Calculated results with some random noise added

MgO (magnesium oxide), nearest-neighbor N_O–N_O pair; approximate hybrid DFT (HSE06); E(+2/−1) - E_VBM 1.79 eV
alpha-alumina (R-3c), nearest-neighbor N_O–C_O pair; approximate hybrid DFT (HSE06); E(0/−1) - E_VBM 4.45 eV
HfZrO4 (HZO) (Pc), nearest-neighbor Si_Hf–La_Hf pair, ordered alloy; approximate hybrid DFT (HSE06) (remark: La_Hf–Si_Hf(-1) can rearrange into a lower defect; some electrons of La_Hf–Si_Hf(-3) may be the host's own); E(−1/−3) - E_VBM 6.11 eV
3C-silicon carbide, O_C; approximate hybrid DFT (HSE06); E(+1/0) - E_VBM 2.59 eV